Approximate values: calculated results with some random noise added.

Estimated migration energy (Em) parallel to [0 1 0] for diffusion of interstitial Ga in θ-aluminum oxide (charge state +3) (approximate DFT-HSE06): about 1.23 eV.
For a system consisting of Hf migration by the interstitial mechanism in AlN (P63mc, wurtzite, charge +4) (remark: In r2SCAN a form with the displaced host atom further from the guest, or the host further rearranged, lies up to 0.6 eV below the lowest compact form), the approximate DFT-HSE06 2D migration barrier in the (0 0 1) plane is 1.6 eV.
For Cu migration by the interstitial mechanism in Si2N2O (Cmc21, orthorhombic, charge 0, unpaired electrons: 1), we find the approximate DFT-HSE06 migration energy (Em) parallel to [0 0 1] to be 0.36 eV.
[approximate DFT-r2SCAN] The 2D migration barrier in the (0 0 1) plane for diffusion of interstitial S in rhombohedral yttrium oxyfluoride (charge state -2) (remark: In r2SCAN a form with the displaced host atom further from the guest, or the host further rearranged, lies up to 0.2 eV below the lowest compact form) is about 0.65 eV.
For diffusion of the Ca_Ga-Va_Ga complex in gallium nitride (charge state -4) (remark: The guest and the vacancy have formal charges of one sign, so they may repel, and be kept together only by the definition), the 2D migration barrier in the (0 0 1) plane expected from approximate DFT-HSE06 is 2.4 eV.
We report the approximate DFT-r2SCAN 2D migration barrier in the (0 0 1) plane for diffusion of interstitial C in zinc oxide (charge state +4) as about 1.88 eV.
For diffusion of interstitial Si in bulk 2H-tungsten disulfide (charge state +2) (remark: r2SCAN's barrier changed by -0.11 eV from the smaller supercell to the larger, so it may not be converged in the cell's size), we find the approximate DFT-HSE06 2D migration barrier in the (0 0 1) plane to be about 1.40 eV.
Based on approximate DFT-r2SCAN, the 2D migration barrier in the (0 0 1) plane for diffusion of interstitial Ta in zinc oxide (charge state +3) (remark: In r2SCAN a form with the displaced host atom further from the guest, or the host further rearranged, lies up to 0.6 eV below the lowest compact form; In r2SCAN, at the highest saddle, a mostly filled level lies 0.18 eV above the host's conduction edge, so with that method's gap the defect may not hold this charge there) is estimated at 1.9 eV.
Entry for diffusion of interstitial S in monoclinic zirconium dioxide (charge state -2) (remark: r2SCAN's barrier changed by +0.90 eV from the smaller supercell to the larger, so it may not be converged in the cell's size; The r2SCAN search in 240 sites also met a path whose top is at only about 1.1 eV): approximate DFT-HSE06 2D migration barrier in the (1 0 0) plane = 1.38 eV.
The value we adopt for the approximate DFT-r2SCAN 3D migration barrier of diffusion of interstitial vanadium in diamond-cubic carbon (charge state +1) is about 2.67 eV.
Method: approximate DFT-HSE06; property: 3D migration barrier; structure: diffusion of the Ca_Al-Va_Al complex in aluminum arsenide (charge state -4) (remark: The guest and the vacancy have formal charges of one sign, so they may repel, and be kept together only by the definition; In r2SCAN a form with the empty site further from the guest, or the host further rearranged, lies up to 0.1 eV below the lowest compact form; The r2SCAN search in 216 sites also met a path whose top is at only about 1.5 eV); value: 1.78 eV.
